Machine-learning estimates for possibly hypothetical materials (not simulated directly):

ML-DFT-r2SCAN run on CuAl7 (Fm-3m) finished: interband ε2 at 2 eV = 33.0
ML-DFT-r2SCAN run on monoclinic InLa2 (P21) finished: interband ε2 at 2 eV = 22.5
ML-DFT-r2SCAN run on HfPtAl6 (R-3m) finished: interband ε2 at 2 eV = 25.4
ML-DFT-r2SCAN run on orthorhombic As12Ca3Ni23Sn2 (Immm) finished: interband ε2 at 2 eV = 14.3
ML-DFT-r2SCAN run on tetragonal Ag4Gd5Ge2Pt3Sr2 (P4/nmm) finished: interband ε2 at 2 eV = 14.5
ML-r²SCAN+rVV10 run on hexagonal Ba2NiPdSb2 (P-6m2) finished: interband ε2 at 2 eV = 8.0
ML-DFT-r2SCAN run on cubic AlCu10Ge12Si2Y4 (Im-3m) finished: interband ε2 at 2 eV = 26.3
ML-DFT-r2SCAN run on tetragonal MgMoPt6 (P4/mmm) finished: interband ε2 at 2 eV = 41.0
ML-DFT-r2SCAN run on orthorhombic Al3CrSr3 (Cmcm) finished: interband ε2 at 2 eV = 14.7
ML-DFT-r2SCAN run on Y5Ir4Pd (P4/mmm) finished: interband ε2 at 2 eV = 8.9
ML-DFT-r2SCAN run on tetragonal Al7InO4Ta4 (P4/mmm) finished: interband ε2 at 2 eV = 18.6
ML-DFT-r2SCAN run on tetragonal CoCrIn2Mn4Sc12Tl (P4/nmm) finished: interband ε2 at 2 eV = 14.4
ML-DFT-r2SCAN run on rhombohedral BaPtZn2 (R-3m) finished: interband ε2 at 2 eV = 10.5
ML-DFT-r2SCAN run on monoclinic AlBa4Co6Ga2Mn6Zr (Cm) finished: interband ε2 at 2 eV = 17.1
ML-DFT-r2SCAN run on monoclinic Ni4SiSn3 (Pm) finished: interband ε2 at 2 eV = 20.8
ML-DFT-r2SCAN run on tetragonal Au2BiIn2 (P4/mbm) finished: interband ε2 at 2 eV = 21.4
ML-DFT-r2SCAN run on tetragonal Ag3HfPd2 (P4/nmm) finished: interband ε2 at 2 eV = 18.1
ML-DFT-r2SCAN run on monoclinic Ag2SnSr (P2/c) finished: interband ε2 at 2 eV = 20.5
ML-DFT-r2SCAN run on tetragonal Li3Nb2Zn3 (P4mm) finished: interband ε2 at 2 eV = 19.2
ML-DFT-r2SCAN run on Te2SnAs (R-3m) finished: interband ε2 at 2 eV = 18.0
ML-DFT-r2SCAN run on monoclinic Ag15Pd10Sr2Y3 (Pm) finished: interband ε2 at 2 eV = 13.0
ML-DFT-r2SCAN run on hexagonal Al3CoY2 (P6/mmm) finished: interband ε2 at 2 eV = 18.1
ML-DFT-r2SCAN run on orthorhombic Cu3In5Pd4Zn2 (Immm) finished: interband ε2 at 2 eV = 14.4
ML-DFT-r2SCAN run on tetragonal Ag14Ba24CrMg3 (I4/mmm) finished: interband ε2 at 2 eV = 7.6